A fitted model's guesses for real and hypothetical materials (not calculations)

At the ML-r2SCAN meta-GGA level, a (0001)-oriented surface of Pr6Sc6AsPtO10 (space group P-3m1) shows a work function φ of 3.17 eV. According to ML-r2SCAN meta-GGA, a (10-11)-oriented surface of ZrSn2 (space group P6_222) has a work function φ of 4.25 eV. According to ML-r2SCAN+rVV10, amorphous Si68Al19Ca13 oxynitride with 22% N (remark: a learned potential made the glass) has a Young's modulus (Y) of 105 GPa. According to ML-r2SCAN meta-GGA, K2CdMg2O4 (space group C2/m) has an estimated electronic band gap of 2.52 eV. According to ML-r2SCAN meta-GGA, CaMg2BiN (space group P4/mmm) has an average linear thermal expansivity at T = 300 K of 14.8 ×10⁻⁶ K⁻¹. At the ML-r2SCAN meta-GGA level, Cs3Ti12N16 (space group R-3m) shows an E_f of -1.55 eV atom⁻¹. At the ML-HSE06 hybrid DFT level, Rb9Ti2O9 (space group P-3) shows an estimated electronic band gap of 1.22 eV. At the ML-r2SCAN+rVV10 with HSE06 band edges level, rhombohedral CsICl2(11-20) contacted by cubic Nb3Au(111), coincidence cell 2 (remark: this method failed a lab check) shows an electron injection barrier of 1.72 eV. According to ML-r2SCAN+rVV10, a (001)-oriented surface of Zr2TiC3 (space group I4/mmm) has a surface energy σ of 1.82 J/m². According to ML-r2SCAN+rVV10, Ba2ClBrF2 (space group P4mm) has an effective mass (holes) of 3.07 m0. According to ML-r2SCAN+rVV10, Ga(NO2)(NO3)4 (space group P4/nmm) has an E_f of -0.43 eV atom⁻¹. According to ML-r2SCAN+rVV10, Rh(111) deposited on 4H-structured SiC(10−10) (remark: this method failed a lab check) has an ideal work of separation of 3.77 J/m². According to ML-HSE06 hybrid DFT, Ba3Sn2Mo6PbO18 (space group P2_1) has an estimated electronic band gap of 1.92 eV. At the ML-r2SCAN meta-GGA level, CoAg7Si8 (space group Pm) shows an elastic shear modulus of 36.2 GPa. At the ML-r2SCAN meta-GGA level, amorphous Sb91Al9 oxynitride with 16% N (remark: a learned potential made the glass) shows a ΔE_f of -1.56 eV atom⁻¹. According to ML-r2SCAN meta-GGA, Ca3Ga8Ag11Pt3 (space group Pmmn) has an ω_p of 4.22 eV. According to ML-r2SCAN meta-GGA, the interface between Mo2C and H-terminated diamond(110) has an interfacial energy per unit area (γ_int) of 2.13 J/m². According to ML-r2SCAN+U+rVV10, Rb6Cd2NiBr15 (space group C2/m) has an effective mass (holes) of 2.53 m0. At the ML-r2SCAN+rVV10 level, amorphous Ba49Bi35La16 oxide (remark: a learned potential made the glass) shows a Young's modulus (Y) of 37.5 GPa. At the ML model of the study of a defect (r2SCAN, against HSE06's band edges) level, interstitial F in CaMgTi2O6 (space group R3) (remark: further charges may be stable) shows an energy of formation of the defect with the Fermi energy at the gap centre, in the growth limit that favours it of 2.27 eV. At the ML-HSE06 + spin-orbit coupling level, In0.125Al0.875Sb/Al0.6875Ga0.3125Sb on GaSb(001) (remark: this method failed a lab check) shows a valence band step from Al0.6875Ga0.3125Sb to In0.125Al0.875Sb of -0.03 eV. At the ML-r2SCAN meta-GGA level, a dilute Sn impurity in aluminum (Al) shows a solution energy E_sol (elemental solute reference) of 1.14 eV. According to ML-r2SCAN with hybrid band edges, amorphous Zn0.6Cd0.4O1 on SiGe3 (remark: a learned potential made the glass; this method failed a lab check) has a conduction band discontinuity (Zn0.6Cd0.4O1 relative to SiGe3) of -0.73 eV. According to ML-r2SCAN meta-GGA, In6SnTeS15 (space group Fm-3m) has an ion-clamped dielectric constant (r²SCAN) of 7.97. At the ML-DD-RSH-CAM level, Fe incorporated on the Mo sublattice in Y2Mo4O15 (space group P2_1/c) (remark: further charges may be stable) shows a (+/0) level relative to the valence band maximum of 2.06 eV. At the ML-r2SCAN+U level, TlInP2O6 (space group C222) shows an effective mass (holes) of 2.33 m0. According to ML-r2SCAN+rVV10, C2H4CdS8O2 (space group P-1) has an electron effective mass m* of 3.5 m0. According to an ML model of an optimally tuned hybrid with spin-orbit coupling, LuY7O12 (space group I2_12_12_1) has an estimated electronic band gap of 6.44 eV. According to ML-HSE06 hybrid DFT, glassy S-Ge-Si (32 at.% Ge and 15 at.% Si, balance S) (remark: a learned potential made the glass) has an estimated energy gap excluding band tails of 2.40 eV. According to ML-r2SCAN meta-GGA, amorphous Si57Al36Ti7 oxide (remark: a learned potential made the glass) has a ΔE_f of -2.98 eV atom⁻¹. According to ML-r2SCAN meta-GGA, BiAuO2 (space group P212121) (temperature: 300) has an isotope-pure κ_ph at T = 300 K, averaged over directions (BTE, r2SCAN) of 2.03 W m⁻¹ K⁻¹. At the ML-r2SCAN+rVV10 with HSE06 band edges level, P42/mnm TaO2(100) on C2/m HgCdO2(100), fit 2 (remark: this method failed a lab check) shows an electron injection barrier of 0.00 eV.